Surrogate-model predictions

film of cubic KBr(110) on ε-ZnO2H2(101); surrogate r2SCAN+rVV10; work of separation per unit area: 0.4 J/m^2
film of rock-salt NiO(100) on tetragonal SrHBr(001); surrogate r2SCAN+rVV10; work of separation per unit area: 0.4 J/m^2